{"compound": "Ti4AgAu", "space_group": "P4/mmm", "method": "ML-r2SCAN meta-GGA", "estimated band gap [eV]": 0.00}
{"compound": "Y2MgGa9", "space_group": "P4/mmm", "method": "ML-r2SCAN meta-GGA", "estimated band gap [eV]": 0.00}